Crystal	Space group	Functional	Result
Ba2 Cu2 Se5 U1	#12	ML-r2SCAN	E$_{form}$ -1.6 eV per atom
Rb$_4$NaBr$_6$	P4/mmm	ML-r2SCAN+rVV10	plasma frequency 1.1 eV